Machine-learning estimates, not calculations

1. β-Ga2O3, I on interstitial sites [+1]: surrogate r2SCAN migration enthalpy 0.33 eV
2. SiC in P63mc, interstitial Ca atom in charge state +2, 4H: ML-r2SCAN kinetic barrier to long-range diffusion 2.45 eV
3. WSe2 in P63/mmc, migration of interstitial H, bulk 2H, charge -1: surrogate r2SCAN long-range migration barrier 0.69 eV
4. bixbyite scandium sesquioxide in Ia-3, #206, interstitial vanadium diffusion, q = +5: estimated r2SCAN migration barrier 1.85 eV
5. ZrO2 in P21/c, interstitial Ta in charge state +3, monoclinic: ML-estimated r2SCAN activation energy for migration 2.45 eV
6. TaN, B_N-V_N pair, WC-type: estimated r2SCAN rate-limiting migration barrier 4.49 eV
7. zinc-blende ZnSe, interstitial W with charge +4: ML-predicted r2SCAN diffusion barrier 1.42 eV
8. Cu2O in Pn-3m, Br migration by the interstitial mechanism, cuprite, charge +3: ML-r2SCAN long-range migration barrier 0.69 eV
9. GaP in F-43m, B migration by the vacancy mechanism, zinc-blende, on Ga's site, paired with a vacancy of Ga, charge -3: ML-predicted r2SCAN migration barrier 2.23 eV
10. Al2O3, N_i in charge state +3, θ-phase: ML-r2SCAN activation energy for migration 1.16 eV
11. bixbyite In2O3, -2 state of C_In with a neighbouring V_In: estimated r2SCAN migration barrier 2.46 eV
12. wurtzite BeO, interstitial Pt atoms, q = +2: ML-r2SCAN migration energy 1.68 eV
13. Si2N2O in Cmc21, Sn on interstitial sites in the +2 charge state, orthorhombic: ML-predicted HSE06 migration barrier 0.86 eV
14. SnO2, Ga_i(+1), rutile: ML-r2SCAN hopping barrier for long-range diffusion 0.54 eV
15. Y2O3, interstitial S atom in the +2 charge state, bixbyite: ML-estimated r2SCAN long-range migration barrier 1.65 eV
16. ZnTe in F-43m, migration of interstitial Pd, zinc-blende, charge 0: ML-HSE06 migration energy 0.43 eV
17. zinc-blende BAs, Cu atom at an interstitial site, q = 0: surrogate r2SCAN energy barrier for diffusion (excluding formation) 1.07 eV
18. hafnon, HfSiO4, W on interstitial sites, q = +4: estimated HSE06 migration enthalpy 1.38 eV
19. CaF2, Ge on Ca moving with a neighbouring V_Ca [0], fluorite-type: estimated HSE06 migration enthalpy 1.99 eV
20. Co in P63/mmc, Hf_Co with a neighbouring V_Co, hcp: ML-predicted r2SCAN migration energy 1.1 eV
21. quartz-type GeO2, C in interstitial configuration in charge state 0: ML-estimated HSE06 long-range migration barrier 2.21 eV
22. Ge in Fd-3m, interstitial Sb diffusion, diamond-cubic, charge -1: ML-estimated r2SCAN long-range migration barrier 0.98 eV
23. GaSb in F-43m, Mo_Ga–V_Ga complex carrying total charge -2, zinc-blende: ML-estimated r2SCAN migration enthalpy 1.9 eV
24. ZrSiO4 in I41/amd, interstitial Pd atoms in charge state +2, zircon-type: ML-r2SCAN activation energy for migration 0.82 eV